Output of a DFT surrogate (not first-principles results).

With ML-r2SCAN, quasi-harmonic to first order, we obtain for SrLaGaO4 (Cm) an average linear CTE at room temperature (r2SCAN) of 10.7 ppm/K.